Surrogate-model predictions

compound; symmetry; system; method; migration barrier [eV]
Cu; Fm-3m; vacancy-mediated S diffusion, fcc, on Cu's site, paired with a vacancy of Cu; ML-estimated r2SCAN; 0.75